Estimated by a model fitted to DFT

Formula  System  Theory  Remark  Result
crystalline InGaZnO4, with Ga and Zn ordered in rows  Ag on Ga's site next to Zr on In's site  ML-HSE06  -  energy gain upon Ag_Ga(-2) + Zr_In(+1) → Ag_Ga–Zr_In(-1) 0.77 eV
zinc-blende ZnS  extra, interstitial Na atom beside substitutional As on the S sublattice  estimated HSE06  -  defect-pair binding energy for As_S(-1) + Na_i(+1) → As_S–Na_i(0) 0.67 eV
baddeleyite (ZrO2)  Si_Zr substitutional defect immediately neighbouring S occupying one O site  estimated HSE06  -  binding energy of the complex formed via S_O(+2) + Si_Zr(0) → S_O–Si_Zr(+2) 1.89 eV
monoclinic HfO2  complex of a nitrogen atom occupying an oxygen site and a N_i interstitial  ML-HSE06  shallow levels aren't counted  (0/-2) level measured from the valence band maximum 3.35 eV